Neither calculated nor measured, every value below is a machine-learned model's estimate of what the named method would find. Some random noise has been added.

Density functional theory with ML-predicted HSE06 puts the binding energy (drop in energy from two distant neutral defects to one neutral pair) for the Cu_i defect directly beside substitutional vanadium in Si at about 1.04 eV.
Within ML-predicted HSE06, the pair stabilization energy (energy saved by combining two neutral defects into a neutral complex) for one Fe atom in place of a host Ge atom with the H-on-Si substitution as its nearest neighbour in SiGe (F-43m) comes to 1.9 eV.
ML-predicted HSE06 predicts the pairwise binding energy for a single Li adatom and Br occupying one Se site on neighbouring sites in monolayer MoSe2 (remark: all defects neutral) to be 1.1 eV.
Question: For interstitial Na at the interface of La on Si(001) (remark: an idealized interface), what is the interface segregation energy (referenced to the dopant inside the semiconductor, negative if the best interface site attracts it) in ML-predicted r2SCAN? Answer: -0.85 eV.
For interstitial vanadium placed at the Ti2In5-on-Si(111) interface (remark: an idealized interface), we find the ML-predicted r2SCAN segregation energy per atom (most stable interface position minus a position inside the semiconductor) to be -1.2 eV.
At the ML-predicted HSE06 level, the neutral-state binding energy for an interstitial Ru atom and Be at a site normally held by Ge side by side in germanium is 1.7 eV.
ML-predicted r2SCAN predicts the segregation energy per dopant atom for the amorphous Ba0.8La0.2O1.1/Si(001) interface with an extra O atom between lattice sites (remark: an idealized interface; a learned potential made the glass) to be about -0.6 eV.
In this work, the association energy (energy released on pairing, with all species neutral) for an extra Li atom between lattice sites immediately neighbouring the Zr-on-Si substitution in SiGe (F-43m) at the ML-predicted HSE06 level is 0.7 eV.
The entry for Se on a host lattice site at the interface between V3Ge (relaxed from COD 1538974) and SiGe(001) (remark: an idealized interface) records the ML-predicted r2SCAN interface segregation energy (referenced to the dopant inside the semiconductor, negative if the best interface site attracts it) as -3.3 eV.
Applied to the Cu(111)/B-ended aluminium diboride-type NbB2(0001) interface with 9.3 N atoms per square nanometre (remark: this method has passed no lab check, and failed one on pairs that react), ML-predicted r2SCAN+rVV10 gives the film-substrate work of separation (including relaxation, with the impurity remaining on the surface where it is more stable) as about 1.36 J/m².
For a system consisting of interstitial Na held at a dopant-vacancy complex of composition SiV in Ge, the ML-predicted HSE06 neutral-interstitial binding energy is 1.9 eV.
Going by ML-predicted HSE06, the neutral complex binding energy for a defect pair in SiC (F-43m) with the Li-on-Si substitution next to interstitial Pd should be 5.9 eV.
Property: neutral complex binding energy; system: a complex of interstitial Mn and Pd at an interstitial site at nearest-neighbour separation in bulk 2H-WSe2; ML-predicted HSE06 value: 0.5 eV.
Q: What is the ML-predicted r2SCAN segregation energy (negative when the best interface site is more stable than a site inside the semiconductor) for Sb substituting for Ge at the YC2 (relaxed from COD 1532420)/Ge(111) interface (remark: an idealized interface)? A: -1.1 eV.
Note on one Zr atom in place of a host Mo atom adjacent to an extra Cr atom on the monolayer in monolayer MoSe2 (remark: all defects neutral): defect-defect binding energy with ML-predicted HSE06 is about 1.3 eV.
Q: What is the ML-predicted r2SCAN solute segregation energy (energy with the dopant at its preferred interface site less that with it in the semiconductor) for Mg occupying one Si site where Hf5Ge3 meets SiGe(110) (remark: an idealized interface)? A: about -2.30 eV.
